Within ML-r²SCAN, La₂Cu₂AsO₂Mo [P4mm, no. 99] is found to have a R(650 nm) of 33.9 %.

Within ML-r²SCAN, Mn₆Ti₂Co [P6̄2m, no. 189] is found to have a R(650 nm) of 55.7 %.

Within ML-r²SCAN+rVV10, La₄CSeO₂ [P2/m, no. 10] is found to have a R(650 nm) of 26.0 %.

Mn2Au2Te [I-4m2] was studied in ML-r²SCAN, where its R(650 nm) equals 49.7 %.

Within ML-r²SCAN, La₂IrAu [Pnma, no. 62] is found to have a R(650 nm) of 49.7 %.

Pt₂IrGa₆ [P3̄m1, no. 164] was studied in ML-r²SCAN, where its R(650 nm) equals 78.7 %.

Rh2Tc3Ga [R-3m] was studied in ML-r²SCAN, where its R(650 nm) equals 67.3 %.

Within ML-r²SCAN, Ag2Zn2Ga [Pmmn] is found to have a R(650 nm) of 73.9 %.